Values estimated by a neural network for materials that may not exist (not calculations):

With ML-r²SCAN+rVV10, we obtain for hexagonal LaSc (No. 187) an incompressibility of 38.8 GPa.